BaRa2Nd6Se6O6 (space group P21/c) by ML-r²SCAN+rVV10 => crystal density 6.5 g/cm^3
low-temperature Ag7PS6 argyrodite, nitrogen on the sulfur site, in the growth that favours it most by ML-r²SCAN with HSE06 band edges (remark: further charges may be stable) => defect formation energy at the valence band maximum (q = -1) 3.4 eV
P26H38N6O2 (space group P-1) by ML-HSE06 => estimated SOC-corrected band gap 2.9 eV
cubic FeSi(110) on cubic GaSb(100) by ML-r²SCAN+rVV10 with HSE06 band edges => conduction band step from the substrate to the film 0.3 eV
V4FeRh4 (space group I4/mmm) by ML-r2SCAN => interband ε_2 at 2 eV 42
Mg5PdZn4 (space group P4/mmm) by ML-r2SCAN (remark: probably metallic, and in good metals electrons carry most of the heat) => κ_ph,min 0.79 W/(m K)
V4NiZn (space group Cmmm) by ML-r2SCAN => g(E_F) 0.8 per eV per atom
Cu3MgBr8 (space group C2/m) by ML-r²SCAN+U+rVV10 => hole DOS mass m_dh 5 m₀
MnP3O9 (space group Pccn), at 300 K by ML-r²SCAN+U => phonon thermal conductivity parallel to c 2.8 W/(m K)
B2FeBe3 (space group R-3m) by ML-r2SCAN => μ_0M 0.12 T
BeSiAs2 (space group I-42d), niobium on the beryllium site, in the growth that favours it most by ML-r²SCAN with HSE06 band edges (remark: further charges may be stable) => defect formation energy at the valence band maximum (q = +2) 2.3 eV
Ac3BO6 (space group Cmc21) by ML-r2SCAN => valence-band Fröhlich constant 6
Pt4ZnB2 (space group P-3m1) by ML-r2SCAN => interband ε_2 at 5 eV 8.2
CsK2NaGe2Si2 (space group Pnma) by ML-r2SCAN => estimated logarithmic volume derivative of the minimum direct bandgap -0.4 eV
Ti2Ni2GaSb (space group F-43m) by ML-r2SCAN => magnitude of the hydrostatic piezoelectric strain constant 0.0 pC/N
Pd2IrMg5 (space group I4/mmm) by ML-r2SCAN => minimum unscreened plasma frequency 4.6 eV
MnPbPd2 (space group I-4m2) by ML-r2SCAN => minimum unscreened plasma frequency 4.4 eV
RbZnP (space group P63/mmc) by ML-r²SCAN shifted to the HSE06 gap => refractive index at 589 nm 3.0
Ga2Sn3 (space group I4/mmm) by ML-r2SCAN => ρ·λ 7 ×10⁻¹⁶ Ω m²
SrHf2RuSb (space group P4/nmm) by ML-r2SCAN => energy gain of the FM state over the most stable alternative spin configuration 0 meV per magnetic atom
MgRhAuGa (space group F-43m) by ML-r2SCAN => negative of the ratio of the real to the imaginary part of the permittivity at 633 nm 0.5
TiCo2W5 (space group P63mc) by ML-r2SCAN => N(E_F) 0.60 per eV per atom
U2Sn8Te5Ru4 (space group P-3) by ML-r2SCAN => spin polarization at E_F 47 %
ErAgAu (space group Imma) by ML-r2SCAN => fraction of incident sunlight absorbed by an opaque specimen 35 %